Q: What does ML-r2SCAN give for a (01-12) slab of Ga7Pd6 (space group R-3m)?
A: The WF is 4.5 eV.

Task: estimate the ML-r2SCAN+rVV10 result for NbBiO4 (space group Cmmm).
Answer: estimated bandgap 1.4 eV